All values below are estimates from a machine-learned model of what the named method would give, not calculations or measurements. Some random noise has been added.

In this work, the interstitial binding energy (relative to the existing neutral cluster and a distant neutral interstitial, positive if bound) for one Cu atom in an interstitial position trapped by a dopant-vacancy complex of composition Zn3V in Si (Fd-3m) at the ML-HSE06 level is about 2.02 eV.
The ML-HSE06 number for the defect-defect binding energy of Ge with an interstitial Ru atom sitting right next to Ba substituting for Ge (remark: all defects neutral) is 2.3 eV.
In this work, the neutral complex binding energy for Ge (Fd-3m) containing C on a host lattice site and H substituting for Ge as nearest neighbours at the ML-HSE06 level is about 0.53 eV.
The entry for a single S4V defect in Si (remark: all defects neutral) records the ML-HSE06 overall binding energy as 10.9 eV.
Based on ML-HSE06, the interstitial-to-cluster binding energy for Al at an interstitial site trapped by the vacancy-centred C4V cluster in Ge (Fd-3m) (remark: all defects neutral) is estimated at 5.54 eV.
For a dopant-vacancy complex of composition SC2V in germanium, the total complex binding energy (summed formation energies of the neutral constituents minus that of the neutral cluster) expected from ML-HSE06 is 2.4 eV.
Property: defect-pair binding energy (all species neutral, positive for attraction); system: the Ag interstitial directly beside one W atom in an interstitial position in germanium; ML-HSE06 value: about 0.6 eV.
For the binding energy (energy released when two neutral defects form a neutral pair) for Sc substituting for Si immediately neighbouring an extra Pd atom between lattice sites in SiGe, the ML-HSE06 value is 2.1 eV.
